ML-r2SCAN, quasi-harmonic to first order gives MgZn₄Se₅ (P3m1) a r2SCAN-calculated average linear thermal expansivity at T = 300 K of 7.1 10⁻⁶/K. ML-RPBE gives the (0001) surface of La4Ti3N6 (R-3m) an E_ads(H) from RPBE of -0.80 eV. ML-r2SCAN+rVV10 with HSE06 band edges predicts that Fm-3m Ag(111) on P-3m1 La2O2S(0001) (remark: this method failed a lab check) has a barrier height ΦBn of 1.71 eV. ML-r²SCAN gives a-HfO₂ covered by crystalline WHf (remark: a learned potential made the glass) an ideal work of separation with unrelaxed surfaces of 3.82 J/m2. ML-r²SCAN predicts that V₂NiZn₃ (Fmmm) has a Drude plasma frequency of 2.71 eV. ML-r2SCAN+rVV10 predicts that sodium magnesium fluoride (001) (Pnma)/Sr₃Ti₂O₇ (001) (I4/mmm) (remark: this method failed a lab check) has a W_sep of 0.87 J/m2. ML-r2SCAN with HSE06's shift gives amorphous Hf57Y43 oxynitride with 17% N (remark: a learned potential made the glass; this method failed a lab check) an estimated optical band gap (Tauc) of 3.99 eV. ML-r2SCAN+rVV10 with HSE06 band edges predicts that magnesium substituting for copper (Mg_{Cu}) in La₂CuGaSe₅ (Cmc2₁) (remark: further charges may be stable) has a (0/1+) defect level above the top of the valence band of 1.36 eV. ML-r2SCAN, quasi-harmonic to first order gives Gd₂CI (P6₃/mmc) a r2SCAN-calculated average linear thermal expansivity at T = 300 K of 13.3 10⁻⁶/K. ML-r²SCAN gives Sr4Mg3Ge12Se4S15 (P3m1) an optical dielectric constant of 9.6. ML-HSE06 predicts that Zr on Sc's site in Sc2WO6 (P2/c) (remark: further charges may be stable) has a (0/1+) defect level above the top of the valence band of 3.90 eV. ML-r2SCAN with hybrid band edges predicts that the a-Y₀.₆Al₀.₄O₁.₅/silicon interface (remark: a learned potential made the glass; this method failed a lab check) has a conduction-edge offset (Y₀.₆Al₀.₄O₁.₅ relative to Si) of 1.78 eV. ML-r²SCAN predicts that a single manganese impurity atom in selenium (P6₃/mmc) has an enthalpy of solution from the pure element of -1.31 eV. ML-r²SCAN gives HfSc₃Sn₂ (P4̄m2) a Drude plasma frequency of 2.40 eV. ML-r2SCAN+rVV10 with HSE06 band edges gives the Cu₃Au (111)/1L-MoTe₂ contact (remark: this method failed a lab check) a barrier height ΦBn of 0.54 eV. ML-HSE06 on a learned potential's paths gives interstitial indium diffusion in MgInVS₄ (Imma) (ion charge: 3, path: the easiest) an activation energy for migration of 0.43 eV. ML-r²SCAN predicts that SrNpN₃(001) surface (C2/m) has an ionization energy of 2.59 eV. ML-r2SCAN+rVV10 on a learned potential's paths predicts that In migration by the vacancy mechanism in InCrS3 (Pnma) (charge: 3, path: the easiest) has an activation energy for migration of 1.15 eV. ML-r²SCAN predicts that Hf2O(SbO4)2 (Cmce) has a clamped-ion permittivity ε∞ computed with the r2SCAN functional of 3.95. an ML model of a dielectric-dependent hybrid+SOC predicts that the lanthanum indate/strontium hafnate heterojunction, coherently strained to (001)-oriented NdScO₃ (remark: this method failed a lab check) has a valence band offset Ev(LaInO₃) − Ev(SrHfO₃) of 0.76 eV. ML-r2SCAN+rVV10 gives amorphous Ta76Ge16Ti8 oxide (remark: a learned potential made the glass) a density of 6.74 g/cm^3. ML-r2SCAN+rVV10 predicts that C₁₆H₁₅N₃O₃S (Cm) has a shear modulus of 5.3 GPa. ML-r²SCAN predicts that Zr₃Au₄Ga₄ (Immm) has a bulk elastic modulus of 138 GPa. an ML model of a learned potential gives a-Ge–As–Se–S (25 at.% Ge, 8 at.% As, 23 at.% Se and 44 at.% S) a density of 3.02 g/cm^3. ML-r2SCAN with hybrid band edges gives the a-Sn₀.₉Si₀.₁O₂/4H-SiC interface (remark: a learned potential made the glass; this method failed a lab check) a conduction-edge offset (Sn₀.₉Si₀.₁O₂ relative to 4H-SiC) of -1.85 eV. ML-r2SCAN with HSE06 band edges gives magnesium substituting for aluminum (Mg_{Al}) in silver aluminate (R3̄m) (remark: further charges may be stable) a (1-/0) defect level above the top of the valence band of 0.23 eV. ML-r2SCAN+rVV10 gives amorphous S59Mg34Ca7 oxide (remark: a learned potential made the glass) a formation energy E_f of -2.33 eV/atom. ML-r2SCAN+rVV10 with HSE06 band edges gives Pnma Sr2Si(100) on I222 Ag2BaSnSe4(010) a valence band offset Ev(Sr₂Si) − Ev(Ag₂BaSnSe₄) of 0.21 eV. ML-r²SCAN predicts that paired Ge-on-Zr and Zr-on-Ge antisites in ZrGe₃ (Cmcm) (charge: 0) has an energy required to interchange two atoms on nearby lattice sites of 2.75 eV. ML-r2SCAN+rVV10 with HSE06 band edges predicts that chromium aluminum carbide (0001) (P6₃/mmc)/germanium telluride (100) (Fm3̄m) (remark: this method failed a lab check) has a barrier height ΦBn of 0.22 eV. ML-r²SCAN predicts that SrAu₃(001) surface (Pmmn) has a surface energy σ of 0.61 J/m2. ML-HSE06 on a learned potential's paths predicts that Se migration by the interstitial mechanism in InSe (Pnnm) (path: the easiest) has an activation energy for migration of 0.73 eV.